Machine-learning estimates, not calculations

## hexagonal La2O3, nearest-neighbor pair of a Si atom occupying a La site and substitutional Nb on the La sublattice
estimated HSE06 results
binding energy with pair and constituents neutral: 0.46 eV